ML-r2SCAN meta-GGA gives a-Si19.3La13.1Al6.2O49.1N12.3 (remark: a learned potential made the glass) a predicted E_g (with band tails) of 3.5 eV.

ML-HSE06 hybrid DFT predicts that amorphous gallium-germanium-silicon-selenium (18 at.% Ga, 38 at.% Ge, 7 at.% Si and 37 at.% Se) (remark: a learned potential made the glass) has a predicted electronic gap not counting tail states of 1.8 eV.

ML-r²SCAN+D3 predicts that amorphous silicon-antimony-selenium (12 at.% Si, 25 at.% Sb and 63 at.% Se) (remark: a learned potential made the glass) has a predicted electronic gap not counting tail states of 1.8 eV.

ML-HSE06 hybrid DFT predicts that amorphous Se71Y24Ta5 oxide (remark: a learned potential made the glass) has a predicted E_g (with band tails) of 4.5 eV.

ML-HSE06 hybrid DFT predicts that a-Si20.2Y9.9Ta5.3O56.9N7.8 (remark: a learned potential made the glass) has a predicted E_g (with band tails) of 4.5 eV.

ML-HSE06 hybrid DFT predicts that a-Si25.8Al5.8Ta2.4O66.1 (remark: a learned potential made the glass) has a predicted E_g (with band tails) of 5.4 eV.

ML-r²SCAN+D3 gives amorphous Ge48Si16Ga6Te13S17 (remark: a learned potential made the glass) a predicted electronic gap not counting tail states of 1.3 eV.

ML-r2SCAN meta-GGA gives a-Si20.9Mg8.6Ta7.8O48.3N14.4 (remark: a learned potential made the glass) a predicted E_g (with band tails) of 2.9 eV.

ML-HSE06 hybrid DFT gives a-Si15Al13.1Mg5.6Ti3.7O62.6 (remark: a learned potential made the glass) a predicted E_g (with band tails) of 4.6 eV.

ML-HSE06 hybrid DFT predicts that amorphous Sb78Ta22 oxynitride with 23% N (remark: a learned potential made the glass) has a predicted E_g (with band tails) of 2.9 eV.

ML-HSE06 hybrid DFT predicts that amorphous arsenic-antimony-tellurium-selenium (6 at.% As, 17 at.% Sb, 32 at.% Te and 45 at.% Se) (remark: a learned potential made the glass) has a predicted electronic gap not counting tail states of 1.4 eV.

ML-r2SCAN meta-GGA gives a-Sr35.3Al7.9Si3.2O53.6 (remark: a learned potential made the glass) a predicted E_g (with band tails) of 3.3 eV.

ML-r²SCAN+D3 predicts that amorphous gallium-silicon-arsenic-sulfur (12 at.% Ga, 3 at.% Si, 40 at.% As and 45 at.% S) (remark: a learned potential made the glass) has a predicted electronic gap not counting tail states of 1.7 eV.

ML-HSE06 hybrid DFT predicts that a-Si33.1La2.9O51.2N12.8 (remark: a learned potential made the glass) has a predicted E_g (with band tails) of 4.7 eV.

ML-r²SCAN+D3 gives amorphous arsenic-selenium-sulfur (40 at.% As, 7 at.% Se and 53 at.% S) (remark: a learned potential made the glass) a predicted electronic gap not counting tail states of 2.0 eV.

ML-HSE06 hybrid DFT predicts that a-Si16.8Al16.1Y3.7O63.4 (remark: a learned potential made the glass) has a predicted E_g (with band tails) of 5.7 eV.

ML-HSE06 hybrid DFT gives amorphous carbon-sulfur (44 at.% C and 56 at.% S) (remark: a learned potential made the glass) a predicted electronic gap not counting tail states of 3.3 eV.

ML-HSE06 hybrid DFT predicts that amorphous gallium-silicon-tellurium-sulfur (9 at.% Ga, 12 at.% Si, 31 at.% Te and 48 at.% S) (remark: a learned potential made the glass) has a predicted electronic gap not counting tail states of 1.7 eV.

ML-HSE06 hybrid DFT gives amorphous Ge39Sb15S46 (remark: a learned potential made the glass) a predicted electronic gap not counting tail states of 1.8 eV.

ML-HSE06 hybrid DFT gives a-Ge33.1Al4.1O44N18.9 (remark: a learned potential made the glass) a predicted E_g (with band tails) of 3.6 eV.

ML-r2SCAN meta-GGA gives a-Mg15.3Te12.5Ta12.5O35.8N23.9 (remark: a learned potential made the glass) a predicted E_g (with band tails) of 2.3 eV.

ML-r2SCAN meta-GGA predicts that a-Si<sub>0.82</sub>Ti<sub>0.1</sub>Ta<sub>0.08</sub>O<sub>2.04</sub> (remark: a learned potential made the glass) has a predicted E_g (with band tails) of 4.0 eV.

ML-HSE06 hybrid DFT predicts that a-Al32.9Si8.2O44.7N14.1 (remark: a learned potential made the glass) has a predicted E_g (with band tails) of 4.3 eV.

ML-HSE06 hybrid DFT predicts that amorphous Sc57Se43 oxynitride with 36% N (remark: a learned potential made the glass) has a predicted E_g (with band tails) of 3.4 eV.

ML-r2SCAN meta-GGA gives a-Sr17.4Si9.1Al7.5Ta5.5O60.6 (remark: a learned potential made the glass) a predicted E_g (with band tails) of 4.2 eV.

ML-r2SCAN meta-GGA gives a-Si25.7Al8.3Y3.8O47.9N14.3 (remark: a learned potential made the glass) a predicted E_g (with band tails) of 3.7 eV.

ML-HSE06 hybrid DFT gives amorphous arsenic-antimony-sulfur (28 at.% As, 15 at.% Sb and 57 at.% S) (remark: a learned potential made the glass) a predicted electronic gap not counting tail states of 2.5 eV.

ML-r2SCAN meta-GGA predicts that amorphous Al92Cr8 oxide (remark: a learned potential made the glass) has a predicted E_g (with band tails) of 3.0 eV.

ML-r2SCAN meta-GGA predicts that a-Si28.7La8.1O50.6N12.6 (remark: a learned potential made the glass) has a predicted E_g (with band tails) of 3.5 eV.

ML-HSE06 hybrid DFT gives amorphous germanium-arsenic-selenium (36 at.% Ge, 5 at.% As and 59 at.% Se) (remark: a learned potential made the glass) a predicted electronic gap not counting tail states of 2.1 eV.

ML-r2SCAN meta-GGA predicts that a-Si28.5Ta5.8Al2.2O40.6N22.8 (remark: a learned potential made the glass) has a predicted E_g (with band tails) of 2.4 eV.

ML-r2SCAN meta-GGA predicts that a-Si17.2Sc12.1Y7.3O63.4 (remark: a learned potential made the glass) has a predicted E_g (with band tails) of 4.4 eV.